Surrogate-model predictions

- HfZrO4 (space group Pc), Be on Zr's site next to interstitial Hf, an ordered alloy: ML-DFT-HSE06 binding energy E_b for Fermi level at the host's own trapped hole's level (positive = bound) 1.07 eV
- monoclinic zirconium(IV) oxide, Cr(i)–Sn(Zr) complex: estimated DFT-HSE06 binding energy E_b for E_F at midgap (positive = bound) 0.32 eV
- diamond cubic Si (space group Fd-3m), Be on Si's site next to interstitial O: ML-predicted DFT-HSE06 (remark: shallow levels aren't counted) ε(0/-) − E_v 0.19 eV
- monoclinic hafnium(IV) oxide (space group P2_1/c, #14), O(i)–Ni(i) complex: ML-DFT-HSE06 (remark: shallow levels aren't counted) ε(3+/2+) − E_v 1.01 eV
- α-quartz SiO2 (space group P3221), Be on Si's site next to Sn on Si's site: ML-estimated DFT-HSE06 binding energy E_b for neutral defects (positive = bound) 0.82 eV
- wurtzite aluminium nitride, Na(i)–Li(i) complex: surrogate DFT-HSE06 binding energy E_b for Li(i)^{-} + Na(i)^{+} -> (Li(i)-Na(i))^{0} (positive = bound) 1.38 eV
- 3C-SiC (space group F-43m), Pd on Si's site next to Ti on C's site: ML-predicted DFT-HSE06 (remark: shallow levels aren't counted) ε(0/-) − E_v 1.56 eV
- c-boron nitride, F(N)–C(B) complex: surrogate DFT-HSE06 binding energy E_b for C(B)^{+} + F(N)^{2+} -> (C(B)-F(N))^{3+} (positive = bound) -1.74 eV
- α-Al2O3 (space group R-3c), F on O's site next to Fe on Al's site: ML-DFT-HSE06 (remark: shallow levels aren't counted) ε(0/-) − E_v 6.82 eV
- cubic gallium monoarsenide, O(i)–Ta(Ga) complex: estimated DFT-HSE06 binding energy E_b for Ta(Ga)^{2+} + O(i)^{0} -> (Ta(Ga)-O(i))^{2+} (positive = bound) 0.27 eV
- cubic yttrium sesquioxide, Li(Y)–Cu(Y) complex: ML-DFT-HSE06 binding energy E_b for Cu(Y)^{0} + Li(Y)^{-} -> (Cu(Y)-Li(Y))^{-} (positive = bound) 1.32 eV
- β-gallium sesquioxide, C(i)–Y(Ga) complex: surrogate DFT-HSE06 binding energy E_b for Y(Ga)^{0} + C(i)^{+} -> (Y(Ga)-C(i))^{+} (positive = bound) 0.05 eV
- 2H-tungsten(IV) sulfide, Ni(i)–Ti(W) complex: surrogate DFT-HSE06 binding energy E_b for neutral defects (positive = bound) 1.43 eV
- C (space group Fd-3m), interstitial C next to interstitial Co: surrogate DFT-HSE06 binding energy E_b for C(i)^{0} + Co(i)^{0} -> (C(i)-Co(i))^{0} (positive = bound) 3.86 eV
- wurtzite zinc monoxide, Ag diffusing interstitially, +2 charge state: estimated DFT-r2SCAN migration barrier 0.53 eV
- rutile tin(IV) oxide, Si(Sn)–Cl(O) complex: ML-estimated DFT-HSE06 (remark: shallow levels aren't counted) E_c − ε(2+/+) 2.62 eV
- indium gallium zinc oxide (space group P2/m, #10), Va(In)–Mn(In) complex, alloy with ordered site occupancy: ML-estimated DFT-HSE06 binding energy E_b for neutral defects (positive = bound) 0.48 eV
- cubic BAs (space group F-43m), vacancy of As next to interstitial Cu: ML-predicted DFT-HSE06 binding energy E_b for neutral defects (positive = bound) 3.22 eV
- cuprite red copper oxide, Mo diffusing interstitially, +2 charge state: ML-DFT-HSE06 migration barrier 0.94 eV
- tetragonal strontium titanium trioxide (space group I4/mcm, #140), Va(Sr)–Ni(Sr) complex: surrogate DFT-HSE06 binding energy E_b for Ni(Sr)^{2-} + Va(Sr)^{2-} -> (Ni(Sr)-Va(Sr))^{4-} (positive = bound) -0.04 eV
- rutile TiO2 (space group P42/mnm), Lu on Ti's site next to interstitial Cu: ML-predicted DFT-HSE06 binding energy E_b for Lu(Ti)^{-} + Cu(i)^{2+} -> (Lu(Ti)-Cu(i))^{+} (positive = bound) 0.17 eV
- beta-trisilicon tetranitride (space group P6_3/m, #176), Si(N)–Br(N) complex: surrogate DFT-HSE06 binding energy E_b for Br(N)^{2+} + Si(N)^{+} -> (Br(N)-Si(N))^{3+} (positive = bound) -0.95 eV
- wurtzite GaN (space group P63mc), Nb on Ga's site next to Sn on Ga's site: estimated DFT-HSE06 binding energy E_b for Nb(Ga)^{0} + Sn(Ga)^{+} -> (Nb(Ga)-Sn(Ga))^{+} (positive = bound) 0.11 eV
- α-quartz GeO2 (space group P3121), Se on O's site next to interstitial N: surrogate DFT-HSE06 (remark: shallow levels aren't counted) E_c − ε(-/2-) 0.45 eV